Estimates, from a fitted model

The ML-estimated band gap of P2Te0.06Se2.94 is 2.3 eV (room temperature).
Meanwhile, the ML-estimated E_g of Cs2GeS3 is 2.9 electron volts.
The ML-estimated band gap of Mg0.99Cd0.01Se is of order 3.74 eV.
As discussed, the ML-estimated band gap E_g of Ca2Co2O3Se2 is 1.82 eV.